A fitted model's guesses for possibly hypothetical materials (not first-principles results)

| Crystal | Method | Remark | Estimated Tauc gap energy E_T [eV] |
|---|---|---|---|
| amorphous Se48Nb43Te9 oxide | ML-r2SCAN with HSE06's shift | a learned potential made the glass; this method failed a lab check | 3.9 |
| melt-quenched amorphous SiBaYON (29.7 at.% Si, 7.9 at.% Ba, 4.2 at.% Y, 27.3 at.% O and 30.8 at.% N) | ML-r2SCAN with HSE06's shift | a learned potential made the glass; this method failed a lab check | 4.5 |
| melt-quenched amorphous germanium niobium oxide (Ge0.95Nb0.05O2.025) | ML-r2SCAN with HSE06's shift | a learned potential made the glass; this method failed a lab check | 5.0 |
| amorphous Si49La29Sr15B7 oxide | ML-r2SCAN with HSE06's shift | a learned potential made the glass; this method failed a lab check | 6.4 |
| melt-quenched amorphous aluminum sodium boron oxide (Al0.42Na0.31B0.27O1.19) | ML-r2SCAN with HSE06's shift | a learned potential made the glass; this method failed a lab check | 5.7 |
| amorphous Al52Ta36Zr12 oxide | ML-r2SCAN with HSE06's shift | a learned potential made the glass; this method failed a lab check | 4.9 |
| melt-quenched amorphous Se-Ge-As (15 at.% Ge and 12 at.% As, balance Se) | ML-r2SCAN with HSE06's shift | a learned potential made the glass; this method failed a lab check | 1.7 |
| melt-quenched amorphous silicon calcium phosphorus oxide (Si0.47Ca0.38P0.15O1.695) | ML-r2SCAN with HSE06's shift | a learned potential made the glass; this method failed a lab check | 6.8 |